Surrogate-model predictions

Task: estimate the surrogate r2SCAN+rVV10 result for a Nb (110) coating on Mg-terminated MgB2 (0001) (aluminium diboride structure) (remark: this method has passed no lab check, and failed one on pairs that react).
Answer: work of separation 2.86 J/m²

Task: estimate the surrogate r2SCAN+rVV10 result for Cu3Au(111) on AlN(10−10) (wurtzite structure) (remark: this method failed its lab check).
Answer: work of separation 2 J/m²

Q: What does surrogate r2SCAN+rVV10 give for a Ce (111) coating on TaN (110) (rock salt structure) (remark: this method has passed no lab check, and failed one on pairs that react)?
A: The work of separation is 3.88 J/m².

Task: estimate the surrogate r2SCAN+rVV10 result for the Mo3Ge (111)/Hf2S (10-10) interface.
Answer: work of separation 3.09 J/m²

Task: estimate the surrogate r2SCAN+rVV10 result for the Sn (100)/Pd2Ge (11-21) interface.
Answer: work of separation 1.7 J/m²

Q: What does surrogate r2SCAN+rVV10 give for the PdSi (101)/YGe3 (010) interface?
A: The work of separation is 2.39 J/m².

Task: estimate the surrogate r2SCAN+rVV10 result for Fm-3m Cu(111) on P-3m1 Ni2In3(01-11).
Answer: work of separation 2.4 J/m²

Task: estimate the surrogate r2SCAN+rVV10 result for the V3Sn (110)/Pb (110) interface.
Answer: work of separation 2.96 J/m²

Q: What does surrogate r2SCAN+rVV10 give for Fd-3m PrMg2(111) on P42/mnm RuO2(101)?
A: The work of separation is 4.84 J/m².

Q: What does surrogate r2SCAN+rVV10 give for the RuS2 (100)/CaTiO3 (010) interface?
A: The work of separation is 0.85 J/m².

Task: estimate the surrogate r2SCAN+rVV10 result for the Cu2CdGeSe4 (001)/PtP2 (100) interface.
Answer: work of separation 0.86 J/m²

Task: estimate the surrogate r2SCAN+rVV10 result for a Zn (0001) coating on MgF2 (101) (rutile structure) (remark: this method failed a lab check: a work of adhesion's change between two substrates).
Answer: work of separation 0.31 J/m²

Task: estimate the surrogate r2SCAN+rVV10 result for a Be (0001) coating on Ta2Si (112) (CuAl2 structure) (remark: this method has passed no lab check, and failed one on pairs that react).
Answer: work of separation 3.35 J/m²

Q: What does surrogate r2SCAN+rVV10 give for the La2BiO2 (103)/Na3Sb (10-10) interface (remark: this method failed a lab check: work of separation)?
A: The work of separation is 0.64 J/m².

Q: What does surrogate r2SCAN+rVV10 give for an In (101) coating on Pd2Si (11−21) (Fe2P structure) (remark: this method has passed no lab check, and failed one on pairs that react)?
A: The work of separation is 1.82 J/m².

Q: What does surrogate r2SCAN+rVV10 give for the FePt (001)/NaErS2 (10-14) interface (remark: this method failed a lab check: work of separation)?
A: The work of separation is 2.18 J/m².

Q: What does surrogate r2SCAN+rVV10 give for the MnPt (101)/Pd (100) interface?
A: The work of separation is 3.97 J/m².

Task: estimate the surrogate r2SCAN+rVV10 result for a Ga (010) coating on Si-terminated W5Si3 (110) (W5Si3 structure) (remark: this method has passed no lab check, and failed one on pairs that react).
Answer: work of separation 2.02 J/m²

Q: What does surrogate r2SCAN+rVV10 give for I4/m Ti5Se4(100) on C2/m ZnV2O6(001) (remark: this method failed a lab check: work of separation)?
A: The work of separation is 0.94 J/m².

Q: What does surrogate r2SCAN+rVV10 give for F-43m InP(100) on P4/nmm CaHI(001)?
A: The work of separation is 0.3 J/m².

Task: estimate the surrogate r2SCAN+rVV10 result for the Li (111)/WSi2 (001) interface.
Answer: work of separation 2.31 J/m²

Q: What does surrogate r2SCAN+rVV10 give for the Be (0001)/ZnF2 (110) interface (remark: this method failed a lab check: work of separation)?
A: The work of separation is 0.8 J/m².

Q: What does surrogate r2SCAN+rVV10 give for a La (001) coating on Si-terminated Mo5Si3 (110) (W5Si3 structure) (remark: this method has passed no lab check, and failed one on pairs that react)?
A: The work of separation is 2.72 J/m².

Q: What does surrogate r2SCAN+rVV10 give for the cubic CdS (100)/tetragonal BaTiO3 (110) interface?
A: The work of separation is 0.75 J/m².

Q: What does surrogate r2SCAN+rVV10 give for a Nb (110) coating on GeO2 (101) (rutile structure) (remark: this method failed a lab check: a work of adhesion's change between two substrates)?
A: The work of separation is 4.52 J/m².

Q: What does surrogate r2SCAN+rVV10 give for the Pd4Se (100)/Zr3O (10-11) interface?
A: The work of separation is 4.64 J/m².

Q: What does surrogate r2SCAN+rVV10 give for the GaAs (110)/Mg2NF (001) interface?
A: The work of separation is 0.5 J/m².

Q: What does surrogate r2SCAN+rVV10 give for the TmAu (111)/Nb3Au (111) interface?
A: The work of separation is 3.18 J/m².

Q: What does surrogate r2SCAN+rVV10 give for the HoTl (100)/cubic GeTe (100) interface (remark: this method failed a lab check: work of separation)?
A: The work of separation is 2.09 J/m².

Q: What does surrogate r2SCAN+rVV10 give for the W5Si3 (110)/ZrSiSe (001) interface?
A: The work of separation is 1.11 J/m².

Q: What does surrogate r2SCAN+rVV10 give for the ThIr5 (0001)/RuB2 (100) interface?
A: The work of separation is 5.21 J/m².

Task: estimate the surrogate r2SCAN+rVV10 result for the YPt3 (111)/Ba2BiSbO6 (0001) interface (remark: this method failed a lab check: work of separation).
Answer: work of separation 2 J/m²